# Learned estimates of DFT results for real and hypothetical materials

Task: estimate the ML-r²SCAN result for the ZrO2–Hf3Sb interface, with 4.5 interfacial O atoms per nm² (remark: a learned potential made the glass; this method failed a lab check).
Answer: effective work function 3.58 eV

Task: estimate the ML-r²SCAN result for the HfO2–RuY interface (remark: a learned potential made the glass; this method failed a lab check).
Answer: effective work function 3.35 eV

Task: estimate the ML-r²SCAN result for the ZrO2–CoSc interface (remark: a learned potential made the glass; this method failed a lab check).
Answer: effective work function 3.62 eV

Q: What does ML-r²SCAN give for the Al2O3–largely disordered SiRu interface (remark: a learned potential made the glass; this method failed a lab check)?
A: The effective work function is 4.38 eV.